These calculated values have been blurred a little, so none is exact.

For Vac_Ag-mediated Mo_Ag diffusion in fcc silver, we find the approximate r²SCAN activation energy of diffusion to be about 1.85 eV.
Property: metastable transition level below conduction band (+2/+1); system: a vacancy of O next to interstitial H in rutile SnO2 (P42/mnm) (remark: the atom fills the vacancy); approximate HSE value: 1.0 eV.
System: the Si0.5Ge0.5/amorphous Ti0.50(Si,Ge)0.50 interface (sample 12) with As in place of Si at site 2 of layer 3 (neighboring atoms: 2 Ge and 2 Si); functional: approximate HSE06 (VASP, unrelaxed); segregation energy from the bulk: about -0.5 eV.
In approximate r²SCAN, the migration barrier (within the (0 0 1) plane) associated with diffusion of interstitial Sb in rutile titanium dioxide (+5 charge state) (remark: r2SCAN's barrier changed by -0.58 eV from the smaller supercell to the larger, so it may not be converged in the cell's size) is about 1.6 eV.
The hole barrier from the lower sheet into the upper for MoO3 on GaSe (remark: unreliable, as it has next to no gap; this method failed a lab check: barrier for holes), according to approximate r2SCAN+rVV10 with HSE06 band edges, is 2.11 eV.
